Surrogate-model predictions

surrogate hybrid DFT (HSE06) predicts that Co migration by the interstitial mechanism in SiC (F-43m) (3C, charge +1) has a migration barrier of 2.78 eV.

ML-predicted DFT (r2SCAN) gives vacancy-mediated S diffusion on the O sublattice in garnet Y₃Al₅O₁₂ (2+ charge state) a migration barrier of 1.9 eV.

ML-estimated hybrid DFT (HSE06) gives Mg migration by the interstitial mechanism in Y2O3 (Ia-3) (bixbyite, charge 0) a migration barrier of 1.06 eV.

ML-predicted DFT (r2SCAN) gives Ge migration by the interstitial mechanism in BAs (F-43m) (zinc-blende, charge +2) a migration barrier of 1.8 eV.

ML-estimated hybrid DFT (HSE06) predicts that interstitial K (Kᵢ) diffusion in zinc blende boron nitride (1+ charge state) has a migration barrier of 1.63 eV.

ML-estimated DFT (r2SCAN) predicts that interstitial Mn (Mnᵢ) diffusion in germanium (1+ charge state) has a migration barrier of 0.34 eV.

ML-predicted DFT (r2SCAN) predicts that interstitial Y (Yᵢ) diffusion in fluorite-type calcium difluoride (3+ charge state) has a migration barrier of 2.81 eV.

ML-DFT (r2SCAN) predicts that vacancy-mediated W diffusion on the Ga sublattice in gallium monophosphide (neutral charge state) has a migration barrier of 2.34 eV.

ML-hybrid DFT (HSE06) predicts that interstitial Ge (Geᵢ) diffusion in bulk 2H-tungsten(IV) selenide (2+ charge state) has a migration barrier of 1.42 eV.

ML-predicted DFT (r2SCAN) gives Zr migration by the vacancy mechanism in BeO (P63mc) (wurtzite, on Be's site, paired with a vacancy of Be, charge 0) a migration barrier of 2.47 eV.

ML-estimated DFT (r2SCAN) gives P migration by the interstitial mechanism in HfO2 (P21/c) (monoclinic, charge +1) a migration barrier of 2.15 eV.

ML-predicted DFT (r2SCAN) gives interstitial Co (Coᵢ) diffusion in orthorhombic yttrium(III) fluoride (3+ charge state) a migration barrier of 2 eV.

ML-DFT (r2SCAN) gives Ge migration by the interstitial mechanism in GaSb (F-43m) (zinc-blende, charge 0) a migration barrier of 0.66 eV.

ML-estimated DFT (r2SCAN) gives interstitial Zr (Zrᵢ) diffusion in rhombohedral lithium metatantalate (2+ charge state) a migration barrier of 2.19 eV.

ML-hybrid DFT (HSE06) predicts that interstitial As (Asᵢ) diffusion in aluminium nitride (neutral charge state) has a migration barrier of 1.22 eV.

surrogate DFT (r2SCAN) gives interstitial Al (Alᵢ) diffusion in zinc blende ZnS (1+ charge state) a migration barrier of 1.07 eV.